Approximate values from a learned model for real and hypothetical materials.

Q: What does ML-HSE06 give for Cs<sub>6</sub>H<sub>16</sub>C<sub>4</sub>S<sub>5</sub> [Cmcm]?
A: The predicted band gap in the presence of spin-orbit coupling is 3.91 eV.

Task: estimate the ML-r²SCAN result for Gd<sub>2</sub>Pt<sub>4</sub>RuSn<sub>3</sub> [P-4m2].
Answer: predicted band gap in the presence of spin-orbit coupling 0.00 eV